- monoclinic Gd2Be2B2IrO10 (33-1) (Cc, No. 9), from the bulk band edges: ML-HSE06 ionization potential 6.46 eV
- monoclinic Na2SiTe3 (100) (P2_1/c, No. 14): ML-r²SCAN ionization potential 4.57 eV
- monoclinic RbGaSnF6 (Cm, No. 8), Au_Ga center, at the chemical potential limit most favorable to the defect: ML-r2SCAN with HSE06 band edges (remark: further charges may be stable) formation energy ΔEf with the Fermi level at the center of the bandgap 1.82 eV
- trigonal Cu20Zn3Be7O40 (11-20) (P3m1, No. 156), from the bulk band edges: ML-r²SCAN ionization potential 6.55 eV
- NiSb on top of GaN(000-1): ML-r²SCAN energy per unit interface area 1.58 J m⁻²
- CoAl(110)/AlN(11−20) (wurtzite structure) interface: ML-r2SCAN+rVV10 with HSE06 band edges n-type SBH 2.97 eV
- tetragonal ordered CdTe0.2S0.8 (I-4m2, No. 119), Pb_Te center, at the chemical potential limit most favorable to the defect: ML-r2SCAN+rVV10 with HSE06 band edges (remark: further charges may be stable) formation energy ΔEf with the Fermi level at the center of the bandgap 1.43 eV
- KAg3Mn(CN)6 (P312): ML-r²SCAN predicted E_gap 2.15 eV
- single-layer WSe2 on a NbC(100) electrode: ML-r2SCAN+rVV10 work of separation without relaxation 0.57 J m⁻²
- monoclinic IrP2 (P2_1/c, No. 14), B_P center, at the chemical potential limit most favorable to the defect: ML-r2SCAN with HSE06 band edges (remark: further charges may be stable) formation energy ΔEf with the Fermi level at the center of the bandgap 2.16 eV
- amorphous Ge32Ta22Sn8Te38: ML-r2SCAN+rVV10 (remark: a learned potential made the glass) density ρ 7.31 g cm⁻³
- a-SiO2/a-HfO2 interface with Po–Hg oxide interlayer (cation ratio 75:25): ML-r²SCAN (remark: a learned potential made the glass; this method failed a lab check; the HfO2 is largely crystalline) ΔVt -0.822 V